Machine-learning estimates for real and hypothetical materials (not calculations)

We ran ML-r2SCAN meta-GGA on In2ZnCO6 (P21/c) and found that its distance to the next valence band is 0.003 eV.